Crystal  Theory  Remark  Result
a-B2O3-Nb2O5-SnO2 (39.6 mol% Nb2O5 and 19.8 mol% SnO2, balance B2O3)  ML-r2SCAN with HSE06's shift  a learned potential made the glass; this method failed a lab check  estimated Tauc gap 4.33 eV
a-Se54As24Ge18Te4  an ML model of a learned potential  -  density 4.20 g/cm³